amorphous Te-Ti-O (cation ratio Te:Ti = 55:45); ML-r2SCAN with HSE06's shift (remark: a learned potential made the glass; this method failed a lab check); predicted Tauc optical gap: 3.60 eV
amorphous Nb94Zn6 oxide; ML-r2SCAN with HSE06's shift (remark: a learned potential made the glass; this method failed a lab check); predicted Tauc optical gap: 4.14 eV
amorphous silicon boron phosphorus oxide (B/(Si+B+P) = 0.21, P/(Si+B+P) = 0.09); ML-r2SCAN with HSE06's shift (remark: a learned potential made the glass; this method failed a lab check); predicted Tauc optical gap: 8.09 eV
amorphous Cu56Ti32Nb12 oxide; ML-r2SCAN with HSE06's shift (remark: a learned potential made the glass; this method failed a lab check); predicted Tauc optical gap: 3.71 eV
amorphous indium tungsten tin zinc oxide (W/(In+W+Sn+Zn) = 0.22, Sn/(In+W+Sn+Zn) = 0.18, Zn/(In+W+Sn+Zn) = 0.12); ML-r2SCAN with HSE06's shift (remark: a learned potential made the glass; this method failed a lab check); predicted Tauc optical gap: 3.34 eV
amorphous indium tungsten tin gallium oxide (W/(In+W+Sn+Ga) = 0.19, Sn/(In+W+Sn+Ga) = 0.18, Ga/(In+W+Sn+Ga) = 0.09); ML-r2SCAN with HSE06's shift (remark: a learned potential made the glass; this method failed a lab check); predicted Tauc optical gap: 3.30 eV
amorphous boron hafnium oxide (Hf/(B+Hf) = 0.31); ML-r2SCAN with HSE06's shift (remark: a learned potential made the glass; this method failed a lab check); predicted Tauc optical gap: 6.28 eV
amorphous hafnium zirconium gallium oxide (Zr/(Hf+Zr+Ga) = 0.32, Ga/(Hf+Zr+Ga) = 0.16); ML-r2SCAN with HSE06's shift (remark: a learned potential made the glass; this method failed a lab check); predicted Tauc optical gap: 5.24 eV